Calculated results with some random noise added

ferroelectric orthorhombic HfO$_{2}$, substitutional Sc on the Hf site next to the H interstitial
functional: approximate HSE06
E$_{bind}$ (positive if bound) for neutral pair from neutral constituents: 5.6 eV